Surrogate-model predictions for materials that may not exist (not first-principles results):

Calculations on orthorhombic PrGeSi (space group Imma, orthorhombic) with ML-DFT-r2SCAN (remark: probably metallic, and in good metals electrons carry most of the heat) yield a minimum phonon thermal conductivity of 0.56 W/(m·K).